Surrogate-model predictions

Task: estimate the surrogate r²SCAN+rVV10 result for P6222 TaGe2(0001) on Pnma GeS(100) (remark: this method failed a lab check: work of separation).
Answer: work of separation per unit area 1.3 J m⁻²